Estimates from a network trained on simulations for real and hypothetical materials (not calculations).

NiGa2Se4 [P-3m1] / ML-r2SCAN+rVV10 / vibrational Helmholtz free energy at 298 K: -25 meV atom⁻¹
ordered RhSb$_{1.5}$As$_{0.5}$ [Pm] / ML-DFT-r2SCAN / vibrational Helmholtz free energy at 298 K: -24 meV atom⁻¹